Surrogate-model predictions

1. tetragonal TiSb2(110) with a cubic ScAl3(100) overlayer: ML-estimated r2SCAN+rVV10 work of separation 1.9 J/m2
2. M-LiTa3O8(110) with a fcc Cu(100) overlayer: ML-estimated r2SCAN+rVV10 (remark: this method failed a lab check: work of separation) work of separation 0.7 J/m2
3. film of Pb(111) on orthorhombic perovskite-type LaScO3(001): ML-estimated r2SCAN+rVV10 (remark: this method failed a lab check: a work of adhesion's change between two substrates) work of separation 0.6 J/m2
4. tetragonal Nb5Te4(110) with a tetragonal Pd4S(110) overlayer: ML-estimated r2SCAN+rVV10 work of separation 2.2 J/m2